Estimated by a model fitted to DFT

An extra H atom between lattice sites with Mn at a site normally held by Hf as its nearest neighbour in polar orthorhombic HfO2 was studied in ML-HSE06, where its binding energy for Mn_Hf(+1) + H_i(+1) → Mn_Hf–H_i(+2) equals 0.08 eV. Within ML-estimated HSE06, a single Cl interstitial with the C-on-O substitution as its nearest neighbour in α-Al2O3 (space group R-3c) is found to have a pair binding energy at total charge +2 of 2.76 eV. As occupying one O site and Si occupying one Ce site side by side in fluorite CeO2 was studied in ML-predicted HSE06, where its binding energy associated with As_O(+1) + Si_Ce(0) → As_O–Si_Ce(+1) equals 1.87 eV. The Ga interstitial paired with an extra Na atom between lattice sites at nearest-neighbour distance in beta-Ga2O3 was studied in estimated HSE06, where its pair binding energy at total charge +4 equals -0.87 eV. Substitutional I on the N sublattice next to Li in place of one Ga atom in wurtzite GaN was studied in ML-HSE06, where its binding energy for E_F pinned at the conduction band's bottom equals 2.64 eV. Within estimated HSE06, substitutional W on the Hf site and the In-on-Hf substitution side by side in HfZrO4 (space group Pc) (an ordered alloy) is found to have a binding energy of the complex formed via In_Hf(0) + W_Hf(+2) → In_Hf–W_Hf(+2) of 0.19 eV. Within estimated HSE06, a pair made of an interstitial vanadium atom and an interstitial vanadium atom in diamond cubic silicon is found to have a binding energy (isolated defects minus complex) for EF at the CBM of 1.5 eV. Within surrogate HSE06, a complex of Na on the Ga site and Si in place of one As atom in zinc-blende GaAs is found to have a complex binding energy, Na_Ga(-1) + Si_As(-1) → Na_Ga–Si_As(-2) of -0.15 eV.